At the ML model of a learned potential level, amorphous (SiO2)0.675(La2O3)0.258(Ta2O5)0.066 shows a density of 4.6 g cm⁻³.

According to ML-r²SCAN+rVV10, the (01-12) facet of Er2Mn4PdSe (R-3m, No. 166) has a surface energy γ of 1.4 J m⁻².

According to ML-r²SCAN, ScZrPt (P4mm, No. 99) has a shear modulus μ of 48 GPa.

According to ML-HSE06, Ag12Br5Cl5F2 (C2/m, No. 12) has an electronic contribution to the dielectric constant of 4.2.

According to ML-r²SCAN with hybrid band edges, an InGaAs2 channel with an amorphous B0.6Hf0.4O1.7 dielectric (remark: a learned potential made the glass; this method failed a lab check) has a conduction-band offset ΔEc (barrier for electrons) of 3.8 eV.

At the ML-r²SCAN with HSE06 band edges level, Pt2Ge deposited on SiGe(001) (remark: this method failed a lab check) shows an n-type Schottky barrier of 0.8 eV.

According to ML-r²SCAN, quasi-harmonic to first order, RhZn4Sn (F-43m, No. 216) has a mean linear thermal expansion coefficient at 300 K from r2SCAN of 19 ppm/K.

At the ML-HSE06 level, La incorporated on the Ca sublattice (La_Ca) in Na4Ca2MgGe2N6 (C2/m, No. 12) (remark: further charges may be stable) shows a (0/+) donor level above the valence band of 3.0 eV.